# A fitted model's guesses for known or invented materials (not first-principles results)

- orthorhombic yttrium zirconium sulfide Y₂ZrS₅ [Pnma]: ML-r2SCAN+rVV10 volume 20.3 Å³ per atom
- orthorhombic Cu-Ni-In compound Cu₂Ni₃In [Cmmm]: ML-r2SCAN reflectance (450 nm) 49.4 %
- Cs2ClF6 [I4/mmm]: ML-r2SCAN hole density of states mass 17.3 m_e
- triclinic calcium lanthanum iron phosphide CaLaFe₁₂P₇ [P-1]: ML-r2SCAN interband ε2 (1.5 eV) 25.1
- YMn2Cu2As2Se2 [P-3m1]: ML-r2SCAN Young's modulus 67 GPa
- rhombohedral scandium trifluoride(01-12) [R-3c]: ML-r2SCAN+U filled surface states above valence top 0.83 eV
- tetragonal La-Mg-Ag-In compound La₂MgAg₄In₃ [P-4m2]: ML-r2SCAN interband ε2 (2 eV) 11.1
- monoclinic Ni-Ga compound NiGa₃ [P2₁/m]: ML-r2SCAN states at Fermi level 0.290 per eV per atom